formula	symmetry	method	rms Fermi velocity [×10⁵ m/s]
Ni2PtAl	P-3m1, no. 164	ML-r2SCAN	4.00
Y3Ti3GeAs2	P-62m, no. 189	ML-r2SCAN	2.09
Ba2NiPd3Rh4	P-4m2, no. 115	ML-r2SCAN	2.94
Au6Mo5	C2/m	ML-r2SCAN	3.86
Ba7Ac6Zn4CuRh4	P-4m2, no. 115	ML-r2SCAN	2.47
IrPd5	Cmmm, no. 65	ML-r2SCAN	3.38
Sr2FeInS6	P4/mmm	ML-r2SCAN+U	4.22
BaNiAgPb2	I-4m2, no. 119	ML-r2SCAN	5.37
MgGe2Al	Fm-3m	ML-r2SCAN	12.5
Sc4Ni2OsIn	R-3m	ML-r2SCAN	3.81
Si4Au2In5	P2/m, no. 10	ML-r2SCAN	8.0
La2RhSb	P21/m	ML-r2SCAN	3.47